Estimates for ideal, clean interfaces

[ML-predicted r2SCAN+rVV10] BeO(112̄0) on top of MgB₄(101): work of separation W_sep = 1.48 J/m2
[ML-predicted r2SCAN+rVV10] Cu₂HgSiS₄(110) on top of RbTmS₂(101̄1): work of separation W_sep = 0.48 J/m2
[ML-predicted r2SCAN+rVV10] ScPt(111) on top of NdMg₂(111): work of separation W_sep = 2.7 J/m2
[ML-predicted r2SCAN+rVV10] ZrRh₃(110) on top of YCrO₃(001) (remark: this method failed a lab check: work of separation): work of separation W_sep = 2.64 J/m2
[ML-predicted r2SCAN+rVV10] AuZn(100) on top of FeNi₃(110): work of separation W_sep = 3.86 J/m2
[ML-predicted r2SCAN+rVV10] HfSi₂(021) on top of Zr₂Se(100): work of separation W_sep = 2.02 J/m2
[ML-predicted r2SCAN+rVV10] I4/mmm MoSi2(001) on P4/mmm FePd(001): work of separation W_sep = 4.26 J/m2
[ML-predicted r2SCAN+rVV10] TiSb₂(101) on top of BaAu₂P₄(001) (remark: this method failed a lab check: work of separation): work of separation W_sep = 1.69 J/m2
[ML-predicted r2SCAN+rVV10] Cu₂O(111) on top of HfS₂(0001): work of separation W_sep = 0.74 J/m2
[ML-predicted r2SCAN+rVV10] CrB(010) on top of YH₂(110): work of separation W_sep = 2.31 J/m2
[ML-predicted r2SCAN+rVV10] Zr₅Te₄(110) on top of HfTe₃(001): work of separation W_sep = 0.82 J/m2
[ML-predicted r2SCAN+rVV10] Ta₂C(0001) on top of Sr₃V₂O₈(011̄5) (remark: this method failed a lab check: work of separation): work of separation W_sep = 1.95 J/m2